Using Fe2GeS4 (iron germanium sulfide)? Its ML-estimated band gap is 1.13 eV.
Using TeO (tellurium monoxide)? Its ML-estimated band gap is 3.06 eV.
Using TaO2Cl (tantalum dioxychloride) (Pm-3m)? Its ML-estimated band gap is 3.32 eV.
Using EuScAg0.03Cu0.97S3? Its ML-estimated band gap is 2.09 eV.